Estimated by a model fitted to DFT

CaZrO3(100) covered by Bi2GeO5(100) was studied in ML-estimated r²SCAN+rVV10, where its interface separation energy equals 2 J m⁻².
Within ML-estimated r²SCAN+rVV10, P63/mmc MnAs(10-10) on Pm-3m ScPd3(111) is found to have an interface separation energy of 2.3 J m⁻².
Within ML-estimated r²SCAN+rVV10, Hf5Te4(110) covered by TiW(110) [bcc (110)] is found to have an interface separation energy of 2.3 J m⁻².
Fd-3m LuIr2(100) on Pm-3m LaSn3(100) was studied in ML-estimated r²SCAN+rVV10, where its interface separation energy equals 2.9 J m⁻².
Within ML-estimated r²SCAN+rVV10, TiSi2(001) [Fddd] covered by Ti3Al(10-10) is found to have an interface separation energy of 4 J m⁻².
ScGe2(010) covered by Cu(111) was studied in ML-estimated r²SCAN+rVV10, where its interface separation energy equals 2.7 J m⁻².
Within ML-estimated r²SCAN+rVV10, NaYS2(10-14) covered by Nb3Ge(100) (remark: this method failed a lab check: work of separation) is found to have an interface separation energy of 1.2 J m⁻².
Within ML-estimated r²SCAN+rVV10, P-6m2 WC(11-20) on Cmc21 Si2N2O(110) (remark: this method failed a lab check: work of separation) is found to have an interface separation energy of 2.5 J m⁻².